Estimates for ideal, clean interfaces

crystal & theory & remark & work of separation [J/m^2] \\
\hline
P63/mmc C(0001) on P6/mmm LaGa2(10-12) & estimated r2SCAN+rVV10 & - & 0.8 \\
CuAu$_{3}$(110) on K$_{2}$O(111) & estimated r2SCAN+rVV10 & this method failed a lab check: work of separation & 0.9 \\
P21/c MoO2(10-1) on P6/mmm BaAg5(11-21) & estimated r2SCAN+rVV10 & - & 1.2 \\
Pd$_{2}$Ge(11$\bar{2}$1) on tetragonal MoO$_{2}$(100) & estimated r2SCAN+rVV10 & - & 1 \\
AgMg(110)/Hf-terminated SrHfO$_{3}$(101) & estimated r2SCAN+rVV10 & this method failed a lab check: a work of adhesion's change between two substrates & 1.1 \\
ScTaO$_{4}$(110) on HfSe$_{3}$(10$\bar{1}$) & estimated r2SCAN+rVV10 & - & 0.7 \\
Nb$_{5}$B$_{6}$(010) on ε-GaSe(0001) & estimated r2SCAN+rVV10 & this method failed a lab check: work of separation & 1.6 \\
Pd$_{13}$Te$_{3}$(100) on cubic GaN(100) & estimated r2SCAN+rVV10 & this method failed a lab check: work of separation & 3.7 \\